Values estimated by a neural network for real and hypothetical materials:

Task: estimate the ML model of a dielectric-dependent hybrid with spin–orbit coupling result for PbSnO3/KTa0.75Nb0.25O3 on SrTiO3(001) (remark: this method failed a lab check).
Answer: valence band offset Ev(PbSnO3) − Ev(KTa0.75Nb0.25O3) 0.71 eV

Task: estimate the ML model of a dielectric-dependent hybrid with spin–orbit coupling result for the SrHf0.75Ti0.25O3/KNbO3 interface on Ba0.5Pb0.5SnO3(001) (remark: this method failed a lab check).
Answer: valence band offset Ev(SrHf0.75Ti0.25O3) − Ev(KNbO3) -0.51 eV

Q: What does an ML model of a dielectric-dependent hybrid with spin–orbit coupling give for the KNbO3/SrZrO3 interface on Ba0.5Ca0.5ZrO3(001) (remark: this method failed a lab check)?
A: The valence band offset Ev(KNbO3) − Ev(SrZrO3) is 0.76 eV.

Q: What does an ML model of a dielectric-dependent hybrid with spin–orbit coupling give for the β-(In0.125Ga0.875)2O3/β-(Al0.375Ga0.625)2O3 interface on β-AlIn0.25Ga0.75O3(−201) (remark: this method failed a lab check)?
A: The valence band offset Ev(β-In0.25Ga1.75O3) − Ev(β-Al0.75Ga1.25O3) is 0.27 eV.

Task: estimate the ML model of a dielectric-dependent hybrid with spin–orbit coupling result for the KTa0.25Nb0.75O3/Sr0.5Ca0.5ZrO3 interface on PrScO3(001) (remark: this method failed a lab check).
Answer: valence band offset Ev(KTa0.25Nb0.75O3) − Ev(Sr0.5Ca0.5ZrO3) 0.58 eV

Q: What does an ML model of a dielectric-dependent hybrid with spin–orbit coupling give for the La0.5Y0.5Al0.5Sc0.5O3/K0.5Na0.5NbO3 interface on LaScO3(001) (remark: this method failed a lab check)?
A: The valence band offset Ev(La0.5Y0.5Al0.5Sc0.5O3) − Ev(K0.5Na0.5NbO3) is -0.31 eV.

Q: What does an ML model of a dielectric-dependent hybrid with spin–orbit coupling give for the K0.5Na0.5NbO3/SrSnO3 interface on GdScO3(001) (remark: this method failed a lab check)?
A: The valence band offset Ev(K0.5Na0.5NbO3) − Ev(SrSnO3) is 0.71 eV.

Q: What does an ML model of a dielectric-dependent hybrid with spin–orbit coupling give for BaTiO3/SrSn0.5Ge0.5O3 on Ba0.5Ca0.5TiO3(001) (remark: this method failed a lab check)?
A: The valence band offset Ev(BaTiO3) − Ev(SrSn0.5Ge0.5O3) is 0.70 eV.